Estimates, from a fitted model

# ML-estimated Debye θ [K]; ML-estimated highest phonon frequency [THz]; ML-estimated bulk modulus [GPa]; ML-estimated Young modulus [gigapascals]
N₀.₉₉O₀.₀₁ (space group R3̄m), 91.2, 76, 2.42, 3.35
BaSrGe3, 231, 6.7, 41.5, 57
Re₀.₁₀₆₄Mn₂.₅₅₃₆Rh₅O₂, 351, 11, 202, 203
GaFeF6, 426, 19, 29.5, 87
GaP0.4N0.6, 527, 19, 139, 205
Sc₆InGe₅, 370, 8.6, 88, 136
rubidium lead fluoride (space group Pm3̄m), 202, 8.3, 36.5, 39.4
CeAlNi₂, 261, 9.0, 92, 96
Fe₂.₈₃₂₄V₀.₀₈₇₆Ge₁.₀₂Te₂, 215, 9.1, 43.9, 62
Fe₄CO₇, 477, 40, 150, 134
AlBr₂, 130, 14, 9.7, 13.3
Sr₃MgPtS₆, 291, 11, 61, 79
YPdGe₃, 275, 7.5, 99, 112
Co2PHO5 (space group Pnnm), 435, 77, 82, 95
K(NiC)2, 296, 39, 47.2, 65
PdSi5, 477, 14, 121, 154